Ba3Na3YTm2S9 [P2_1/m] | ML-r²SCAN+rVV10 and r²SCAN | m* (hole polaron): 1.8 m0
TaY2Os [R-3m] | ML-DFT-r2SCAN | magnetic moment per atom: 0.00 μB/atom
Rb2Fe3PdIF12 [I4/mmm] | ML-r²SCAN+U | energy separation to the next valence band of the same spin: 0.19 eV
SnYbMnCl6 [P-31c] | ML-DFT-r2SCAN | interband part of Im ε(ω) at a photon energy of 0.75 eV: 1.7
CaEu2SbBr3 [P4/mmm] | ML-r²SCAN+rVV10 | spin polarisation at the Fermi level: 99 %
NdGd3Al4O12 [F222] | ML-DFT-PBEsol | normal-incidence reflectivity from ε_∞: 0.13
K3ZnBr5 [I4/mcm] | ML-r²SCAN shifted to the HSE06 gap | Abbe number (ν_d): 36
Ca4Sc2Al8AgAu [P3m1] | ML-DFT-r2SCAN | interband part of Im ε(ω) at a photon energy of 1 eV: 35
HfZr2Sc2Cu2Si4 [P-6m2] | ML-DFT-r2SCAN | Ranganathan–Ostoja-Starzewski anisotropy index: 0.20
Zr4InN5 [I4/m] | ML-DFT-r2SCAN | VLT (10 nm film): 54 %
Sb2S3(100) [Pnma]/Gd2O3(110) [Ia-3] | ML-r²SCAN+rVV10 | d_min (film–substrate): 2.0 Å
CoUS3 [Pnma] | ML-DFT-r2SCAN | volume-normalized absorption cross section of a small nanosphere in water (700–1350 nm): 4.9 μm²/μm³
In0.9375Ga0.0625As/In0.625Al0.375As on a (001) AlAs0.3125Sb0.6875 substrate | ML-HSE06+SOC | predicted energy gap of In0.625Al0.375As: 1.0 eV
LaAgTeS [P-4m2] | ML-r²SCAN+rVV10 and r²SCAN | largest longitudinal piezoelectric stress constant: 0.3 C/m²
LaSi5Pd6Rh6 [P-4] | ML-DFT-r2SCAN | lowest plasma frequency ω_p: 2.2 eV
TiRhPd6 [P6_3/mmc] | ML-DFT-r2SCAN | density ρ: 11 g/cm³